Properties predicted by machine learning

Within ML-r²SCAN+rVV10, amorphous InYZnMgO<sub>x</sub> (In:Y:Zn:Mg = 40:32:14:14) (remark: a learned potential made the glass) is found to have a density ρ of 5.7 g/cc.
Within ML-r²SCAN, amorphous Co–Hf–Fe–Zr (48 at.% Co, 20 at.% Hf, 17 at.% Fe and 15 at.% Zr) (remark: a learned potential made the glass) is found to have a density ρ of 9.9 g/cc.
amorphous HfTaAlO<sub>x</sub> (Hf:Ta:Al = 53:36:11) was studied in ML-r²SCAN+rVV10 (remark: a learned potential made the glass), where its density ρ equals 8.3 g/cc.
Within ML-r²SCAN+rVV10, amorphous Al-Si-O-N (cation ratio Al:Si = 61:39, N/(N+O) = 0.45) (remark: a learned potential made the glass) is found to have a density ρ of 3.0 g/cc.
Within ML-r²SCAN+rVV10, amorphous SiAlTiO<sub>x</sub> (Si:Al:Ti = 59:31:10) (remark: a learned potential made the glass) is found to have a density ρ of 2.5 g/cc.
amorphous SiPO<sub>x</sub> (Si:P = 61:39) was studied in ML-r²SCAN+rVV10 (remark: a learned potential made the glass), where its density ρ equals 2.4 g/cc.
amorphous Si16Se63S21 was studied in ML-r²SCAN+rVV10 (remark: a learned potential made the glass), where its density ρ equals 3.3 g/cc.
amorphous Fe–Si–B–P (78 at.% Fe, 10 at.% Si, 3 at.% B and 9 at.% P) was studied in ML-r²SCAN (remark: a learned potential made the glass), where its density ρ equals 7.0 g/cc.
Within ML-r²SCAN+rVV10, amorphous TeZrSiZnO<sub>x</sub> (Te:Zr:Si:Zn = 52:20:19:9) (remark: a learned potential made the glass) is found to have a density ρ of 4.9 g/cc.
amorphous Si60Al24B16 oxide was studied in ML-r²SCAN+rVV10 (remark: a learned potential made the glass), where its density ρ equals 2.3 g/cc.
amorphous Si-Te-O-N (cation ratio Si:Te = 88:12, N/(N+O) = 0.7) was studied in ML-r²SCAN+rVV10 (remark: a learned potential made the glass), where its density ρ equals 3.3 g/cc.
Within ML-r²SCAN+rVV10, amorphous TaLaO<sub>x</sub> (Ta:La = 93:7) (remark: a learned potential made the glass) is found to have a density ρ of 7.4 g/cc.